Rough figures, taken from calculations and perturbed at random.

What does approximate r2SCAN with HSE06 band edges give for the barrier height ΦBn of LaNi5/ZnO (000-1) (remark: this method failed its lab check)? -0.32 eV.
In approximate DFT (r2SCAN), the charge-state transition level (+/2+) referenced to the VBM associated with a defect pair of an oxygen self-interstitial and a gallium substitutional on indium in c-indium(III) oxide is -0.83 eV.
Q: What is the approximate DFT (r2SCAN) activation barrier for 3D migration (upper bound) for N migration by the vacancy mechanism in HfO2 (P21/c, monoclinic, on O's site, paired with a vacancy of O, charge -1)? A: about 3.4 eV.
Here the charge-state transition level (0/+) referenced to the VBM for F on O's site next to N on O's site in α-Al2O3 (R-3c) is given by approximate DFT (r2SCAN) as about 1.83 eV.
In this work, the work of separation per unit area for the PrMg (110) (Pm-3m)/SrAl4O7 (110) (C2/c) interface (remark: this method failed a lab check: work of separation) at the approximate r2SCAN+rVV10 level is about 1.1 J m⁻².
